Values estimated by a neural network for materials that may not exist (not simulated directly)

ML-r2SCAN+rVV10 run on Ti3O(0001) [P-31c]/CuAlO2(01-12) [R-3m] interface finished: interfacial dipole energy = 0.90 eV